Estimates for ideal, clean interfaces

Q: What does ML-estimated r2SCAN+rVV10 give for ZnSnP2(100) covered by Mg2NF(001)?
A: The separation work is 0.47 J/m^2.

Task: estimate the ML-estimated r2SCAN+rVV10 result for I4/mcm TiSb2(101) on P42/mnm TiO2(110) (remark: this method failed a lab check: work of separation).
Answer: separation work 0.92 J/m^2

Q: What does ML-estimated r2SCAN+rVV10 give for Cs2O(0001) covered by GaPO4(0001)?
A: The separation work is 1.11 J/m^2.

Task: estimate the ML-estimated r2SCAN+rVV10 result for Pm-3m Ti3AlC(110) on Pm-3m YZn(100).
Answer: separation work 3.43 J/m^2

Task: estimate the ML-estimated r2SCAN+rVV10 result for AgAlO2(10-10) covered by rhombohedral MoS2(0001).
Answer: separation work 0.43 J/m^2

Q: What does ML-estimated r2SCAN+rVV10 give for Cu3Al(100) covered by Mo(110)?
A: The separation work is 4.06 J/m^2.

Task: estimate the ML-estimated r2SCAN+rVV10 result for V2GaC(0001) covered by Ni2Ge(001).
Answer: separation work 4.94 J/m^2

Q: What does ML-estimated r2SCAN+rVV10 give for TiAl(101) on top of Cu2O(111) (cuprite structure) (remark: this method failed a lab check: a work of adhesion's change between two substrates)?
A: The ideal work of separation (W_sep) is 3.06 J/m^2.

Task: estimate the ML-estimated r2SCAN+rVV10 result for P-3m1 ZrS2(0001) on R-3c GaF3(0001).
Answer: separation work 0.12 J/m^2

Q: What does ML-estimated r2SCAN+rVV10 give for GaSb(100) covered by IrO2(110) (remark: this method failed a lab check: work of separation)?
A: The separation work is 2.01 J/m^2.

Q: What does ML-estimated r2SCAN+rVV10 give for K3Sb(0001) covered by SrCO3(001)?
A: The separation work is 0.72 J/m^2.

Task: estimate the ML-estimated r2SCAN+rVV10 result for monoclinic MoO2(10-1) covered by Yb(110).
Answer: separation work 2.21 J/m^2